Surrogate-model predictions

{"formula": "baddeleyite-type hafnium oxide", "case": "vacancy–aluminum complex (V_Hf–Al_Hf)", "xc": "surrogate HSE06 hybrid DFT", "pair binding energy (neutral defects, energy cost of separating the pair) [eV]": 1.17}
{"formula": "anatase TiO2", "sg": "I41/amd", "case": "C on O's site next to interstitial Na", "xc": "estimated HSE06 hybrid DFT", "pair binding energy (Fermi energy at mid-gap, energy cost of separating the pair) [eV]": -0.4}
{"formula": "InGaZnO4 (IGZO)", "sg": "P2/m", "case": "tungsten–lanthanum complex (W_Zn–La_Zn), compositionally ordered alloy", "xc": "ML-HSE06 hybrid DFT", "pair binding energy (Fermi energy at mid-gap, energy cost of separating the pair) [eV]": -0.9}
{"formula": "HfZrO4 (HZO)", "sg": "Pc", "case": "vacancy–vacancy complex (V_Zr–V_Hf), compositionally ordered alloy", "xc": "ML-estimated HSE06 hybrid DFT", "pair binding energy ((V_Hf–V_Zr)^8- formed from V_Hf^4- + V_Zr^4-, energy cost of separating the pair) [eV]": -1.37}
{"formula": "diamond cubic silicon", "sg": "Fd-3m", "case": "sodium–cobalt complex (Na_i–Co_i)", "xc": "ML-predicted HSE06 hybrid DFT", "pair binding energy (Fermi energy at the conduction band edge, energy cost of separating the pair) [eV]": 0.23}
{"formula": "h-BN", "sg": "P63/mmc", "case": "P on B's site next to Zn on B's site", "xc": "ML-predicted HSE06 hybrid DFT", "pair binding energy ((P_B–Zn_B)^+ formed from P_B^2+ + Zn_B^-, energy cost of separating the pair) [eV]": 2.29}
{"formula": "bixbyite indium oxide", "case": "vacancy–lithium complex (V_In–Li_In)", "xc": "ML-estimated HSE06 hybrid DFT", "pair binding energy (Fermi energy at the conduction band edge, energy cost of separating the pair) [eV]": -0.85}
{"formula": "wurtzite beryllium oxide", "case": "lithium–gallium complex (Li_i–Ga_Be)", "xc": "ML-estimated HSE06 hybrid DFT", "pair binding energy ((Ga_Be–Li_i)^2- formed from Ga_Be^- + Li_i^-, energy cost of separating the pair) [eV]": 2.2}
{"formula": "C-type yttrium oxide", "case": "beryllium–germanium complex (Be_i–Ge_Y)", "xc": "ML-HSE06 hybrid DFT", "pair binding energy ((Ge_Y–Be_i)^3- formed from Ge_Y^3- + Be_i^0, energy cost of separating the pair) [eV]": 1.69}
{"formula": "2H-molybdenum disulfide", "sg": "P6_3/mmc", "case": "silicon–oxygen complex (Si_S–O_S)", "xc": "surrogate HSE06 hybrid DFT", "pair binding energy ((O_S–Si_S)^2- formed from O_S^0 + Si_S^2-, energy cost of separating the pair) [eV]": 0.04}
{"formula": "β-Ga2O3", "sg": "C2/m", "case": "F on O's site next to interstitial Fe", "xc": "ML-estimated HSE06 hybrid DFT", "pair binding energy ((F_O–Fe_i)^+ formed from F_O^+ + Fe_i^0, energy cost of separating the pair) [eV]": 0.15}
{"formula": "fluorite calcium fluoride", "case": "zirconium–carbon complex (Zr_Ca–C_Ca)", "xc": "estimated HSE06 hybrid DFT", "pair binding energy (Fermi energy at mid-gap, energy cost of separating the pair) [eV]": 0.3}
{"formula": "4H-silicon carbide", "case": "nickel–selenium complex (Ni_i–Se_C)", "xc": "ML-HSE06 hybrid DFT", "pair binding energy (Fermi energy at the conduction band edge, energy cost of separating the pair) [eV]": 0.72}
{"formula": "zinc-blende SiGe", "case": "tantalum–tin complex (Ta_Ge–Sn_Si), compositionally ordered alloy", "xc": "estimated HSE06 hybrid DFT", "pair binding energy (neutral defects, energy cost of separating the pair) [eV]": 0.19}
{"formula": "monoclinic zirconia", "sg": "P2_1/c", "case": "cadmium–carbon complex (Cd_Zr–C_O)", "xc": "ML-predicted HSE06 hybrid DFT", "pair binding energy (Fermi level at the host's own trapped hole's level, energy cost of separating the pair) [eV]": 1.11}
{"formula": "2H-tungsten disulfide", "case": "lithium–vacancy complex (Li_i–V_S)", "xc": "estimated HSE06 hybrid DFT", "pair binding energy ((V_S–Li_i)^+ formed from V_S^0 + Li_i^+, energy cost of separating the pair) [eV]": 0.27}
{"formula": "α-alumina", "case": "vacancy–lithium complex (V_O–Li_Al)", "xc": "surrogate HSE06 hybrid DFT", "pair binding energy ((Li_Al–V_O)^+ formed from Li_Al^- + V_O^2+, energy cost of separating the pair) [eV]": 1.91}
{"formula": "wurtzite AlN", "sg": "P63mc", "case": "P on Al's site next to interstitial H", "xc": "ML-HSE06 hybrid DFT", "pair binding energy ((P_Al–H_i)^- formed from P_Al^0 + H_i^-, energy cost of separating the pair) [eV]": 0.98}
{"formula": "diamond-cubic Ge", "sg": "Fd-3m", "case": "C on Ge's site next to Te on Ge's site", "xc": "surrogate HSE06 hybrid DFT", "pair binding energy ((C_Ge–Te_Ge)^2+ formed from C_Ge^0 + Te_Ge^2+, energy cost of separating the pair) [eV]": -0.21}
{"formula": "zinc-blende GaAs", "sg": "F-43m", "case": "B on Ga's site next to interstitial N", "xc": "surrogate HSE06 hybrid DFT", "pair binding energy ((B_Ga–N_i)^0 formed from B_Ga^0 + N_i^0, energy cost of separating the pair) [eV]": 0.66}
{"formula": "alpha-quartz germanium dioxide", "sg": "P3_121", "case": "vacancy–indium complex (V_O–In_Ge)", "xc": "ML-estimated HSE06 hybrid DFT", "pair binding energy (neutral defects, energy cost of separating the pair) [eV]": 2.5}
{"formula": "wurtzite gallium nitride", "case": "hafnium–calcium complex (Hf_Ga–Ca_Ga)", "xc": "ML-HSE06 hybrid DFT", "pair binding energy (Fermi energy at the valence band edge, energy cost of separating the pair) [eV]": 0.21}
{"formula": "diamond (carbon)", "case": "yttrium–sulfur complex (Y_C–S_C)", "xc": "ML-HSE06 hybrid DFT", "pair binding energy ((S_C–Y_C)^0 formed from S_C^+ + Y_C^-, energy cost of separating the pair) [eV]": 2.27}
{"formula": "ZrSiO4", "sg": "I41/amd", "case": "N on O's site next to Na on Zr's site", "xc": "estimated HSE06 hybrid DFT", "pair binding energy (neutral defects, energy cost of separating the pair) [eV]": 3.45}
{"formula": "sinoite (disilicon dinitride oxide)", "case": "potassium–vacancy complex (K_i–V_N)", "xc": "ML-estimated HSE06 hybrid DFT", "pair binding energy (neutral defects, energy cost of separating the pair) [eV]": 4.69}
{"formula": "α-SnO", "sg": "P4/nmm", "case": "Y on Sn's site next to interstitial N", "xc": "ML-predicted HSE06 hybrid DFT", "pair binding energy ((Y_Sn–N_i)^2+ formed from Y_Sn^+ + N_i^+, energy cost of separating the pair) [eV]": 0.15}
{"formula": "CuAu-I ordered GaInAs2", "sg": "P-4m2", "case": "manganese–magnesium complex (Mn_In–Mg_Ga), compositionally ordered alloy", "xc": "estimated HSE06 hybrid DFT", "pair binding energy ((Mg_Ga–Mn_In)^2- formed from Mg_Ga^- + Mn_In^-, energy cost of separating the pair) [eV]": -0.26}
{"formula": "α-quartz silica", "case": "fluorine–vacancy complex (F_i–V_O)", "xc": "ML-estimated HSE06 hybrid DFT", "pair binding energy ((V_O–F_i)^- formed from V_O^0 + F_i^-, energy cost of separating the pair) [eV]": 0.49}
{"formula": "cassiterite (tin dioxide)", "case": "zinc–magnesium complex (Zn_Sn–Mg_Sn)", "xc": "ML-estimated HSE06 hybrid DFT", "pair binding energy ((Mg_Sn–Zn_Sn)^3- formed from Mg_Sn^2- + Zn_Sn^-, energy cost of separating the pair) [eV]": -0.13}
{"formula": "zinc-blende GaSb", "sg": "F-43m", "case": "Sc on Ga's site next to Ti on Ga's site", "xc": "ML-estimated HSE06 hybrid DFT", "pair binding energy (neutral defects, energy cost of separating the pair) [eV]": 0.04}
{"formula": "2H-WSe2", "sg": "P63/mmc", "case": "vacancy of W next to interstitial vanadium (V, which isn't a vacancy)", "xc": "surrogate HSE06 hybrid DFT", "pair binding energy ((V_W–vanadium_i)^- formed from V_W^2- + vanadium_i^+, energy cost of separating the pair) [eV]": 3.02}
{"formula": "beta-silicon nitride", "case": "silicon–iron complex (Si_N–Fe_Si)", "xc": "estimated HSE06 hybrid DFT", "pair binding energy ((Fe_Si–Si_N)^+ formed from Fe_Si^0 + Si_N^+, energy cost of separating the pair) [eV]": 2.87}